Estimated by a model fitted to DFT

formula & space group & case & functional & result \\
\hline
carbon (C) & Fd-3m & Si–Li defect pair (Si_{C}–Li_{i}) & ML-HSE06 & association energy (isolated defects minus complex) for (Si_{C}–Li_{i})^1+ from Si_{C}^0 + Li_{i}^1+ 0.22 eV \\
boron nitride (BN) & F-43m & Ga–Mg defect pair (GaB–MgB) & estimated HSE06 & association energy (isolated defects minus complex) for neutral defects 0.15 eV \\
4H-silicon carbide & - & B–Mg defect pair (BC–MgSi) & estimated HSE06 & association energy (isolated defects minus complex) for (B_{C}–Mg_{Si})^2+ from B_{C}^1+ + Mg_{Si}^1+ 1.53 eV \\
monoclinic hafnium oxide & P21/c & Sc–N defect pair (Sc_{Hf}–N_{i}) & ML-predicted HSE06 & association energy (isolated defects minus complex) for Fermi level at the host's own trapped hole's level 0.79 eV \\
hexagonal gallium nitride & - & Cl substitutional on N next to a vanadium interstitial defect & ML-predicted HSE06 & association energy (isolated defects minus complex) for (Cl_{N}–vanadium_{i})^4+ from Cl_{N}^2+ + vanadium_{i}^2+ -1.75 eV \\
wurtzite AlN & P63mc & interstitial Li next to interstitial vanadium (V, which isn't a vacancy) & ML-estimated HSE06 & association energy (isolated defects minus complex) for (Li_{i}–vanadium_{i})^4+ from Li_{i}^1+ + vanadium_{i}^3+ -1.18 eV \\
3C-gallium phosphide & - & C–Zn defect pair (CGa–ZnGa) & ML-predicted HSE06 & association energy (isolated defects minus complex) for EF at the CBM -0.15 eV \\
monoclinic ZrO2 & P21/c & In on Zr's site next to interstitial Cl & ML-HSE06 & association energy (isolated defects minus complex) for neutral defects 2.42 eV \\
IGZO (InGaZnO4) & P2/m & Ge–Sn defect pair (GeIn–SnGa), an ordered alloy & ML-predicted HSE06 & association energy (isolated defects minus complex) for EF at midgap -0.29 eV \\
2H-molybdenum disulfide & - & C–Y defect pair (CS–YMo) & ML-predicted HSE06 & association energy (isolated defects minus complex) for neutral defects 0.88 eV \\
cubic scandium oxide & - & B–Cu defect pair (B_{Sc}–Cu_{i}) & estimated HSE06 & association energy (isolated defects minus complex) for (B_{Sc}–Cu_{i})^1- from B_{Sc}^0 + Cu_{i}^1- 2.1 eV \\
beta-gallium oxide & - & S–F defect pair (S_{O}–F_{i}) & ML-HSE06 & association energy (isolated defects minus complex) for (S_{O}–F_{i})^3+ from S_{O}^4+ + F_{i}^1- 2.31 eV \\